Machine-learning estimates, not calculations

- Pd7Se2(001) [P21/c] grown on NbAu2(10-11) [P6/mmm]: ML-predicted r2SCAN+rVV10 work of interfacial separation 2.78 J/m²
- TmAu(111) [Pm-3m] grown on YPd3(111) [Pm-3m]: ML-predicted r2SCAN+rVV10 work of interfacial separation 2.77 J/m²
- YZn(110) [Pm-3m] grown on SrCaSn(100) [Pnma]: ML-predicted r2SCAN+rVV10 (remark: this method failed a lab check: work of separation) work of interfacial separation 1.31 J/m²
- Ir3Si(001) [I4/mcm] grown on HfO2(100) [Pca21]: ML-predicted r2SCAN+rVV10 (remark: this method failed a lab check: work of separation) work of interfacial separation 1.91 J/m²